Estimates for ideal, clean interfaces

surrogate r²SCAN+rVV10 predicts that a Pt(001)/WC-terminated W2C(110) (ζ-Fe2N structure) stack (remark: this method has passed no lab check, and failed one on pairs that react) has a work of separation of 4.78 J/m².
surrogate r²SCAN+rVV10 gives Pa-3 PdAs2(111) on P-6m2 MoP(0001) a work of separation of 4.22 J/m².
surrogate r²SCAN+rVV10 gives cubic Ag(100) deposited on hexagonal PtSb(10-10) a work of separation of 1.4 J/m².
surrogate r²SCAN+rVV10 gives cubic LaMg2(111) deposited on hexagonal MoTe2(0001) (remark: this method failed a lab check: work of separation) a work of separation of 1.14 J/m².
surrogate r²SCAN+rVV10 gives cubic TiTc(100) deposited on cubic BP(100) (remark: this method failed a lab check: work of separation) a work of separation of 5.86 J/m².
surrogate r²SCAN+rVV10 predicts that Pm-3m ZrIr3(100) on R-3m CuRhO2(01-12) (remark: this method failed a lab check: work of separation) has a work of separation of 3.24 J/m².
surrogate r²SCAN+rVV10 predicts that orthorhombic Ni2Si(100) deposited on trigonal BaMg2As2(0001) (remark: this method failed a lab check: work of separation) has a work of separation of 2.03 J/m².
surrogate r²SCAN+rVV10 gives tetragonal TaRu(111) deposited on monoclinic Ni3Sn4(001) a work of separation of 3.43 J/m².
surrogate r²SCAN+rVV10 predicts that Cmcm ScGe(010) on I41md TaAs(001) has a work of separation of 3.26 J/m².
surrogate r²SCAN+rVV10 gives cubic ScPt3(110) deposited on hexagonal Zr(0001) a work of separation of 5.62 J/m².
surrogate r²SCAN+rVV10 predicts that hexagonal Hf5Ge3(0001) deposited on tetragonal CoPt(100) has a work of separation of 4.1 J/m².
surrogate r²SCAN+rVV10 predicts that cubic YB6(111) deposited on tetragonal BaNb7O9(001) has a work of separation of 0.94 J/m².
surrogate r²SCAN+rVV10 gives cubic YIr2(111) deposited on cubic LaZn(100) a work of separation of 3.39 J/m².
surrogate r²SCAN+rVV10 gives an Au(001)/B-terminated ScB2(11−21) (aluminium diboride structure) stack (remark: this method has passed no lab check, and failed one on pairs that react) a work of separation of 2.79 J/m².
surrogate r²SCAN+rVV10 gives cubic KF(100) deposited on orthorhombic DyCl3(001) a work of separation of 0.14 J/m².
surrogate r²SCAN+rVV10 predicts that cubic PrHg(100) deposited on orthorhombic Sr2Nb2O7(010) (remark: this method failed a lab check: work of separation) has a work of separation of 1.72 J/m².
surrogate r²SCAN+rVV10 gives cubic ZrIr3(111) deposited on cubic CdTe(100) (remark: this method failed a lab check: work of separation) a work of separation of 2.09 J/m².
surrogate r²SCAN+rVV10 gives Fm-3m TiN(100) on I4/mcm KN3(001) (remark: this method failed a lab check: work of separation) a work of separation of 0.56 J/m².
surrogate r²SCAN+rVV10 predicts that TaN(11-20) [P-62m] deposited on cubic Ir(110) has a work of separation of 3.03 J/m².
surrogate r²SCAN+rVV10 predicts that tetragonal Nb5Si3(101) deposited on orthorhombic IrGe(011) has a work of separation of 3.81 J/m².
surrogate r²SCAN+rVV10 predicts that hexagonal SrAg5(10-10) deposited on tetragonal Fe2B(001) has a work of separation of 2.25 J/m².
surrogate r²SCAN+rVV10 gives tetragonal NbGa3(001) deposited on cubic HoMg(100) a work of separation of 3.04 J/m².
surrogate r²SCAN+rVV10 predicts that I4/mmm WSi2(110) on Pnma Ru2Si(001) has a work of separation of 4.13 J/m².
surrogate r²SCAN+rVV10 gives orthorhombic CuTe(001) deposited on orthorhombic GeAsSe(001) (remark: this method failed a lab check: work of separation) a work of separation of 0.26 J/m².
surrogate r²SCAN+rVV10 gives P21/m Pt6Si5(001) on Fm-3m Pb(100) a work of separation of 1.83 J/m².
surrogate r²SCAN+rVV10 predicts that orthorhombic VB(010) deposited on cubic LaPt2(100) has a work of separation of 3.53 J/m².
surrogate r²SCAN+rVV10 predicts that tetragonal Nb3Si2(111) deposited on hexagonal Pd2Ge(11-21) has a work of separation of 3.59 J/m².
surrogate r²SCAN+rVV10 gives tetragonal Ta5Si3(101) deposited on hexagonal Cr2AlC(0001) a work of separation of 5.24 J/m².
surrogate r²SCAN+rVV10 gives orthorhombic YGe(010) deposited on cubic ZrIr3(110) a work of separation of 4.46 J/m².
surrogate r²SCAN+rVV10 gives a V(110)/Sr-terminated SrHfO3(010) (orthorhombic perovskite structure) stack (remark: this method failed a lab check: a work of adhesion's change between two substrates) a work of separation of 1.47 J/m².
surrogate r²SCAN+rVV10 predicts that tetragonal YSi2(001) deposited on hexagonal WC(11-20) has a work of separation of 3.71 J/m².
surrogate r²SCAN+rVV10 predicts that tetragonal TaMoN(001) deposited on orthorhombic TaB(111) has a work of separation of 2.86 J/m².